According to ML-r2SCAN, the ZnHf₂B₂(1 3 2) surface (Cmmm) has a γ_surf of 2.6 J m⁻².
At the ML-r2SCAN+rVV10 level, Tc₂SrO₈ (P3̄m1) shows a heat of formation of -2.0 eV/atom.
According to ML-r2SCAN+U, the MnNiHo₂O₆ double perovskite(1 1 1) surface (remark: 4f levels left out) has an IP of 6.2 eV.
According to ML-r2SCAN, the Mn₂SrOSe₂(0 2 1) surface (Pmmn) has a γ_surf of 0.6 J m⁻².
At the ML-r2SCAN+rVV10 level, TiRb₂Cl₂F₄ (I4/mmm) shows a hole effective mass of 3 mₑ.
According to ML-r2SCAN, Ni₃TlSe₃ (R3̄) has a G of 19 GPa.
According to ML-r2SCAN+rVV10, TiN(001) on a Ti-ended Ti₂AlC(0001) (211 MAX type) substrate (remark: this method failed a lab check) has an ideal work of separation (W_sep) of 3.0 J m⁻².
At the ML-r2SCAN+rVV10 with HSE06 band edges level, Fd-3m HfW2(100) on Pnma CaH2(011) (remark: this method failed a lab check) shows a Schottky barrier to the conduction band of 1.0 eV.